K3RbZn8Po8 (space group P3) was studied in ML-r2SCAN meta-GGA, where its bulk modulus B equals 25.3 GPa.

Be2GeTe4 (space group #112) was studied in ML-r2SCAN+rVV10, where its bulk modulus B equals 43.1 GPa.

MoO6W (space group #146) was studied in ML-r2SCAN+U, where its bulk modulus B equals 41.4 GPa.

Within ML-r2SCAN+U, BaBe2F8Zn (space group #10) is found to have a bulk modulus B of 51.8 GPa.

Within ML-r2SCAN meta-GGA, Cu3PdRe4 (space group #139) is found to have a bulk modulus B of 266 GPa.

Within ML-r2SCAN meta-GGA, P3Ti (space group #204) is found to have a bulk modulus B of 111 GPa.

Pd3Mg2Ni13 (space group R-3m) was studied in ML-r2SCAN meta-GGA, where its bulk modulus B equals 175 GPa.

Fe11O16 (space group #186) was studied in ML-r2SCAN+U, where its bulk modulus B equals 181 GPa.

Within ML-r2SCAN+D4, As3CaSe7Tl (space group #2) is found to have a bulk modulus B of 19.1 GPa.

MoPt3Si4 (space group #62) was studied in ML-r2SCAN meta-GGA, where its bulk modulus B equals 206 GPa.

InNiSn3 (space group #12) was studied in ML-r2SCAN meta-GGA, where its bulk modulus B equals 65 GPa.

MgPt3O4 (space group Cmmm) was studied in ML-r2SCAN meta-GGA, where its bulk modulus B equals 194 GPa.